ML estimates

Q: What does ML-DFT-r2SCAN give for AlFe14Si in P4/mmm, #123?
A: The intraband plasma frequency is 4.5 eV.

Q: What does ML-DFT-r2SCAN give for CrIrSe3 in Cmc21, #36?
A: The intraband plasma frequency is 1.6 eV.

Q: What does ML-DFT-r2SCAN give for Al2Co3Zn in P4/mmm, #123?
A: The intraband plasma frequency is 3.9 eV.

Q: What does ML-DFT-r2SCAN give for Ca2ScPt7As3 in I-4m2?
A: The intraband plasma frequency is 2.6 eV.

Q: What does ML-DFT-r2SCAN give for La8Nd3YPdN9 in R-3m?
A: The intraband plasma frequency is 2.5 eV.

Q: What does ML-DFT-r2SCAN give for Al5Zn5Ga12Sn8 in Pm-3m?
A: The intraband plasma frequency is 5.4 eV.

Q: What does ML-DFT-r2SCAN give for AuGaLa2Rh in P4mm, #99?
A: The intraband plasma frequency is 3.6 eV.

Q: What does ML-DFT-r2SCAN give for BiTiZr in I4/mmm, #139?
A: The intraband plasma frequency is 2.6 eV.

Task: estimate the ML-DFT-r2SCAN result for Ba2Pt2Sr in I41/acd.
Answer: intraband plasma frequency 1.9 eV

Q: What does ML-DFT-r2SCAN give for Au9Pt3Sn3Y4Zr in Immm, #71?
A: The intraband plasma frequency is 3.4 eV.

Task: estimate the ML-DFT-r2SCAN result for CoFeGaMn in Pmmm, #47.
Answer: intraband plasma frequency 4.3 eV

Q: What does ML-DFT-r2SCAN give for Pd7Al3 in C2/m?
A: The intraband plasma frequency is 4.2 eV.

Task: estimate the ML-DFT-r2SCAN result for CoFe3Ti4 in Pmmm, #47.
Answer: r2SCAN plasma frequency 4.3 eV

Task: estimate the ML-DFT-r2SCAN result for LaZn2 in P63/mmc, #194.
Answer: intraband plasma frequency 3.5 eV

Q: What does ML-DFT-r2SCAN give for Cr5Cu6Ta in Immm, #71?
A: The intraband plasma frequency is 2.5 eV.

Q: What does ML-r2SCAN, from the Fermi surface give for Sr2GeNb3O9 in Pmm2?
A: The direction-averaged plasma frequency is 3.0 eV.

Q: What does ML-DFT-r2SCAN give for Ga4RhCu in P21/m?
A: The intraband plasma frequency is 5.2 eV.

Q: What does ML-DFT-r2SCAN give for Al13Mg3 in Cmcm, #63?
A: The intraband plasma frequency is 7.3 eV.

Q: What does ML-DFT-r2SCAN give for Ni2SY6 in P21/c, #14?
A: The intraband plasma frequency is 1.5 eV.

Q: What does ML-DFT-r2SCAN give for CoCuMgNb in F-43m, #216?
A: The intraband plasma frequency is 3.1 eV.

Task: estimate the ML-DFT-r2SCAN result for Ir2La2Mg in P4/mbm, #127.
Answer: intraband plasma frequency 2.9 eV

Q: What does ML-DFT-r2SCAN give for Mg2Nb6Tc3Zn2Zr5 in Immm, #71?
A: The intraband plasma frequency is 3.0 eV.

Q: What does ML-DFT-r2SCAN give for IrNi5 in Cmmm, #65?
A: The intraband plasma frequency is 5.3 eV.

Q: What does ML-DFT-r2SCAN give for Ni8CoP2 in P4/mmm?
A: The intraband plasma frequency is 2.7 eV.